Surrogate-model predictions for known or invented materials (not simulated directly)

We ran ML-HSE06+SOC on the GaAs1−xPx (x = 0.0625)/gallium arsenide interface grown on Ge(001) (remark: this method failed a lab check) and found that its valence-band offset (GaAs0.9375P0.0625 minus GaAs) is -0.02 eV.
When Fe8MgZr3(11-23) surface in R3m is calculated with ML-DFT (r2SCAN), the work function φ is 3.80 eV.
When ordered SrTe0.2S0.8 in P6_3/mmc is calculated with ML-r²SCAN+rVV10, the predicted energy band gap is 1.73 eV.
We ran ML-r²SCAN on a learned potential's paths on H diffusing interstitially in C9H15NOS in P-1 (ion charge: 2, path: the easiest) and found that its barrier height for migration is 0.47 eV.
When AlSc7(11-22) surface in P-6m2 is calculated with ML-DFT (r2SCAN), the work function φ is 3.35 eV.
When CrNb2O8Tl in Pnma is calculated with ML-hybrid DFT (HSE06), the electronic part of the relative permittivity (ε_el) is 4.73.
We ran ML-r²SCAN with hybrid band edges on amorphous NbTaO5 deposited on gallium nitride (remark: a learned potential made the glass; this method failed a lab check) and found that its electron injection barrier is 0.89 eV.
When Ni4S3SeZr2 in Cm is calculated with ML-DFT (r2SCAN), the predicted energy band gap is 0.00 eV.
When N2Pa2Sn in Pm is calculated with ML-DFT (r2SCAN), the predicted energy band gap is 0.00 eV.
When CeCs3MgS11Sr2Tm3 in P1 is calculated with ML-r²SCAN+rVV10, the effective mass of a hole (m*_h) is 1.99 mₑ.
We ran ML-DFT (r2SCAN) on a stack with a mixed oxide of barium (75%) and neodymium (25%) between amorphous SiO2 and amorphous HfO2 (remark: a learned potential made the glass; this method failed a lab check; the HfO2 is largely crystalline) and found that its threshold voltage shift is -1.200 V.
When NiP2S6 in C2 is calculated with ML-r²SCAN+rVV10 (remark: without LO-TO splitting), the highest Γ-point phonon frequency is 597 cm^-1.